A fitted model's guesses for materials that may not exist.

compound; symmetry; case; method; remark; transition level ε(+1/0) measured from the VBM [eV]
RbInCr2O8; C2/m; Cr vacancy; ML-HSE; further charges may be stable; 2.91
K2AuP; Cmcm; Co on Au's site; ML-r2SCAN+rVV10 with HSE06 band edges; further charges may be stable; 0.38
aluminum bismuth phosphide (Al8BiP7); F-43m; vacancy on the P sublattice (V_{P}); ML-r2SCAN+rVV10 with HSE06 band edges; further charges may be stable; 1.13
InAgTeS; Cc; Rh at the In position (Rh_{In}); ML-DD-RSH-CAM; further charges may be stable; 0.19
C2H10BGa; P2_12_12_1; vacancy on the Ga sublattice (V_{Ga}); ML-HSE; further charges may be stable; 2.05
NiGaGe3Se5; I-42d; Se self-interstitial (Se_{i}); ML-r2SCAN with HSE06 band edges; further charges may be stable; 0.31
potassium sodium aluminum antimonide (K6Na3AlSb4); P6_3/mmc; Sb self-interstitial (Sb_{i}); ML-r2SCAN+rVV10 with HSE06 band edges; further charges may be stable; 0.39
ZnBi2Sc4O10; P21/c; O vacancy; ML-HSE; further charges may be stable; 2.60
PoC; F-43m; interstitial Cu atom (Cu_{i}); ML-HSE; further charges may be stable; 1.02
magnesium molybdenum nitride (Mg3MoN4); Pmn2_1; Al at the Mg position (Al_{Mg}); ML-r2SCAN with HSE06 band edges; further charges may be stable; 3.44
barium bismuth oxide (Ba2Bi2O7); Imma; Bi on the Ba site (Bi_{Ba}); ML-DD-RSH-CAM; further charges may be stable; 2.34
TiS3; P21/m; I on S's site; ML-HSE; further charges may be stable; 1.01
Bi6Y17SbO36; P1; Y on the Bi site (Y_{Bi}); ML-DD-RSH-CAM; further charges may be stable; 1.03
InKGeSe4; I-4; Mg at the In position (Mg_{In}); ML-HSE; further charges may be stable; 0.38
Al3Sr3Ge2SbO14; P321; Ga at the Ge position (Ga_{Ge}); ML-r2SCAN with HSE06 band edges; further charges may be stable; 0.67
PbTe (lead telluride); Fm-3m; Bi at the Pb position (Bi_{Pb}); ML-HSE; further charges may be stable; 1.10
CuGaO2 (copper gallium oxide); R-3m; Pm at the Cu position (Pm_{Cu}); ML-r2SCAN with HSE06 band edges; "further charges may be stable; 4f levels left out"; 2.35
SrZrO3 (SZO); Pm-3m; vacancy on the O sublattice (V_{O}); ML-r2SCAN with HSE06 band edges; further charges may be stable; 4.34
magnesium gallium aluminum telluride (MgGaAlTe4); P4/nbm; Si at the Al position (Si_{Al}); ML-r2SCAN+rVV10 with HSE06 band edges; further charges may be stable; 1.53
potassium lithium aluminum hydride (K2LiAlH6); R-3m; Co at the Li position (Co_{Li}); ML-r2SCAN with HSE06 band edges; further charges may be stable; 2.33
La12H10Dy2O16; P-1; Se at the O position (Se_{O}); ML-r2SCAN+rVV10 with HSE06 band edges; "further charges may be stable; 4f levels left out"; 1.05
magnesium mercury selenide (MgHg3Se4); P-43m; interstitial H atom (H_{i}); ML-DD-RSH-CAM; further charges may be stable; 1.05
mercury beryllium sulfide (HgBeS2); Pna2_1; Al at the Be position (Al_{Be}); ML-DD-RSH-CAM; further charges may be stable; 2.98
ScVO4 (scandium vanadate); P-1; Sc self-interstitial (Sc_{i}); ML-r2SCAN with HSE06 band edges; further charges may be stable; 3.46